Estimates, from a fitted model

Columns: ML-estimated elastic modulus E [GPa]; ML-estimated Debye temperature [kelvin]; ML-estimated highest phonon frequency [cm⁻¹]
Ti₃Si₀.₃₄Ge₀.₆₆C₂ 317, 729, 682
hafnium tantalum boride (Hf₀.₇Ta₀.₃B₂) 557, 673, 849
B0.94Ti0.06 460, 1121, 1088
Cd3Ga2Si3O12 185, 515, 971
Hf0.51Nb0.49B2 558, 757, 823
Sc-Zr-Os compound Sc₀.₄Zr₀.₆Os₀.₉₈ 203, 301, 292
titanium hafnium nitride (Ti₀.₆₈Hf₀.₃₂N) 439, 643, 607
Pb0.15Sr0.85O 132, 364, 382
Ge5Pd4Pt 141, 293, 253